Compound  Symmetry  Case  Method  Remark  Result
amorphous tin indium zirconium magnesium oxide (In/(Sn+In+Zr+Mg) = 0.27, Zr/(Sn+In+Zr+Mg) = 0.25, Mg/(Sn+In+Zr+Mg) = 0.15)  -  -  ML-r2SCAN+rVV10  a learned potential made the glass  mass density (ρ) 5.98 g/cm^3
Ca-Rh compound Ca4Rh3  I-43d, cubic  (110) surface plane  ML-r²SCAN  -  r2SCAN-calculated oxygen adsorption energy ΔE_O -1.87 eV